Neural-network predictions for real and hypothetical materials (not simulated directly).

1. trigonal VULiCl6 (space group P-31c, trigonal): ML-r²SCAN+U shifted to the HSE06 gap RI at 589 nm (polarization ⊥ c) 1.86
2. hexagonal KAs4O6I (space group P6/mmm, hexagonal): ML-r²SCAN+rVV10 shifted to the HSE06 gap RI at 589 nm (polarization ⊥ c) 2.19
3. hexagonal Ru3Ba4AgO12 (space group P6_3mc, hexagonal): ML-r²SCAN shifted to the HSE06 gap RI at 589 nm (polarization ⊥ c) 3.07
4. trigonal Ta4Ni5O15 (space group P-3c1, trigonal): ML-r²SCAN shifted to the HSE06 gap RI at 589 nm (polarization ⊥ c) 2.21
5. tetragonal Sr4As2Se (space group I4/mmm, tetragonal): ML-r²SCAN+rVV10 shifted to the HSE06 gap RI at 589 nm (polarization ⊥ c) 3.17
6. rhombohedral BaNH (space group R3m, rhombohedral): ML-r²SCAN shifted to the HSE06 gap RI at 589 nm (polarization ⊥ c) 2.23
7. tetragonal KBF4 (space group P4/mbm, tetragonal): ML-r²SCAN shifted to the HSE06 gap RI at 589 nm (polarization ⊥ c) 1.35
8. tetragonal GaCdCrScF6 (space group I4/mmm, tetragonal): ML-r²SCAN+U shifted to the HSE06 gap RI at 589 nm (polarization ⊥ c) 1.82
9. rhombohedral Sr8Sb4H2O (space group R32, rhombohedral): ML-r²SCAN shifted to the HSE06 gap RI at 589 nm (polarization ⊥ c) 3.28
10. trigonal BaI2 (space group P-3m1, trigonal): ML-r²SCAN+rVV10 shifted to the HSE06 gap RI at 589 nm (polarization ⊥ c) 1.95
11. rhombohedral MoLa3O6 (space group R-3, rhombohedral): ML-r²SCAN+U shifted to the HSE06 gap RI at 589 nm (polarization ⊥ c) 2.17
12. trigonal AmTiSbO6 (space group P-31c, trigonal): ML-r²SCAN+U shifted to the HSE06 gap RI at 589 nm (polarization ⊥ c) 2.14
13. BaY2F8 (space group P4/mmm): ML-r²SCAN shifted to the HSE06 gap RI at 589 nm (polarization ⊥ c) 1.50
14. tetragonal CdKBr3 (space group P4/mbm, tetragonal): ML-r²SCAN+rVV10 shifted to the HSE06 gap RI at 589 nm (polarization ⊥ c) 1.94
15. trigonal PtAlCu2O4 (space group P-3m1, trigonal): ML-r²SCAN+U shifted to the HSE06 gap RI at 589 nm (polarization ⊥ c) 3.02
16. NiSc7Br12 (space group R-3): ML-r²SCAN+rVV10 shifted to the HSE06 gap RI at 589 nm (polarization ⊥ c) 2.19